At the ML-r²SCAN+rVV10 level, amorphous S45B38Nb17 oxide (remark: a learned potential made the glass) shows an energy of formation from the elements of -2.18 eV atom⁻¹.
At the ML-r²SCAN+rVV10 with HSE06 band edges level, Mg2Sn(111) [Fm-3m] on top of Ca3WO6(001) [P2_1/c] shows a valence band offset (Mg2Sn relative to Ca3WO6) of 4.43 eV.
According to ML-r²SCAN+rVV10, Pm-3m MgAu(110) on P-6m2 InSe(0001) (remark: this method failed a lab check) has a work of separation of 0.45 J/m^2.
According to ML-r²SCAN+rVV10, Cmcm KCuO2(110) on Imma Zn2SnO4(100) [spinel (110)] (remark: this method failed a lab check) has a work of separation of 0.99 J/m^2.